formula; space group; functional; remark; result
cubic LuPd (100)/tetragonal Si3Ge (210) [diamond structure (310)] contact; -; ML-r2SCAN+rVV10 with HSE06 band edges; this method failed a lab check; electron barrier 0.41 eV
TbTiVFe4N7; Cmc21, No. 36; ML-r2SCAN meta-GGA; 4f levels left out; predicted band gap 0.00 eV